ML estimates for known or invented materials (not calculations).

With ML-r²SCAN+rVV10 with HSE06 band edges, we obtain for the tetragonal BaHI (001)/orthorhombic Ag2GeS3 (100) heterointerface a valence-band edge of BaHI above that of Ag2GeS3 of -0.04 eV.